These calculated values have been blurred a little, so none is exact.

If you need the complex binding energy for Fermi energy at the valence band edge (energy cost of separating the pair) for a pair made of a Si interstitial and Sn on a lattice site in silicon-I, approximate DFT-HSE06 gives 0.07 eV.
Method: approximate DFT-r2SCAN; property: energy barrier for three-dimensional migration; structure: Ti migration by the vacancy mechanism in ZnSe (F-43m, zinc-blende, on Zn's site, paired with a vacancy of Zn, charge 0); value: 1.0 eV.
With approximate r²SCAN+rVV10 with HSE06 band edges, the Φ_Bp for AlB2 (10-11) (P6/mmm) on top of ZnGa2O4 (110) (Fd-3m) (remark: this method failed a lab check: a barrier's change between two metals on one substrate) is 4.2 eV.
The approximate r²SCAN+rVV10 with HSE06 band edges result for the Φ_Bn of baddeleyite-structured ZrO2 (111) with a CuZn (110) overlayer is 0.79 eV.
